ML-r2SCAN predicts that Al3Zn9B5Se20 (#160) has a hole effective mass of 2.33 m₀. ML-r2SCAN predicts that Sb3PS3 (#214) has a hole effective mass of 0.61 m₀. ML-r2SCAN+rVV10 predicts that KAgScCl5 (#15) has a hole effective mass of 3.6 m₀. ML-r2SCAN predicts that La3Ge9B2P15N2 (P212121) has a hole effective mass of 0.89 m₀.